amorphous As16B33Ga15Se36
functional: ML-r2SCAN+rVV10
remark: a learned potential made the glass
formation energy: -0.24 eV/atom